Estimated by a model fitted to DFT

When the +2 state of interstitial Co in ZrO2 (space group P21/c) (monoclinic) is calculated with ML-r2SCAN, the hopping barrier for long-range diffusion is 3.08 eV.